{"compound": "Mg₆Sc₁₈Al₃PbW₃", "space_group": "Pmmm", "method": "ML-DFT (r2SCAN)", "room-temperature resistivity [μΩ cm]": 124}
{"compound": "CoAl(110) on YF3(010) (β-YF3 structure)", "method": "ML-r²SCAN+rVV10", "remark": "this method failed a lab check", "ideal work of separation [J m⁻²]": 0.35}
{"compound": "I4/mcm Hf2Si(211) on P42/mnm SnO2(101), fit 2", "method": "ML-r²SCAN+rVV10 with HSE06 band edges", "remark": "this method failed a lab check", "n-SBH [eV]": -0.33}
{"compound": "B7H14CuO4Se2", "space_group": "P21", "method": "ML-r²SCAN+rVV10", "shear modulus μ [GPa]": 5.8}
{"compound": "La₃Pt₃Ge", "space_group": "C2/m", "method": "ML-DFT (r2SCAN)", "ħω_p [eV]": 2.60}
{"compound": "RbZn₃I₇", "space_group": "P3m1", "method": "ML-r²SCAN+rVV10", "bulk modulus B [GPa]": 14.8}
{"compound": "LiGaO₂(010) with a Mo(110) overlayer", "method": "ML-r²SCAN+rVV10", "remark": "this method failed a lab check", "ideal work of separation [J m⁻²]": 2.11}
{"compound": "CrB on top of AlSb(001)", "method": "ML-DFT (r2SCAN)", "interface energy per unit area [J m⁻²]": 1.90}